Throughout this document, values are a machine-learned model's estimates of what the named functional would produce, not calculations or measurements. Some random noise has been added.

The complex binding energy (> 0 is attractive) for neutral defects that surrogate HSE assigns to interstitial Al next to interstitial Na in diamond cubic Si (Fd-3m) is 0.7 eV.
Our surrogate HSE estimate of the complex binding energy for neutral pair from neutral constituents (positive means attraction) for a substitutional indium atom neighboring a substitutional hydrogen atom (In_Ge–H_Ge) in diamond-cubic germanium is about 1.1 eV.
At the surrogate HSE level, the association energy (neutral defects, positive = bound) for interstitial Pd next to interstitial Zn in diamond cubic Si (Fd-3m) is 0.98 eV.
In this work, the incremental binding energy (separate cluster and interstitial minus the combined complex, all neutral) for interstitial Li attached to a vacant site bordered by two As in substitutional positions in diamond-cubic germanium at the surrogate HSE level is about 1.9 eV.
For a pair made of Se on the Si site and a Pd interstitial (Se_Si–Pd_i) in zinc-blende SiGe (No. 216, compositionally ordered alloy), we find the surrogate HSE binding energy of the complex for neutral pair from neutral constituents (> 0 is attractive) to be 0.64 eV.
The surrogate HSE functional places the neutral-interstitial binding energy for an interstitial S atom held at a vacancy whose nearest neighbours include three As in diamond-cubic germanium (Fd-3m) at 1.6 eV.
The entry for a complex of one vacancy and one Bi on adjoining lattice sites in diamond cubic Si (Fd-3m) with a single Ta interstitial attached records the surrogate HSE trapping energy (energy released when the neutral cluster binds one more neutral interstitial) as 2.6 eV.
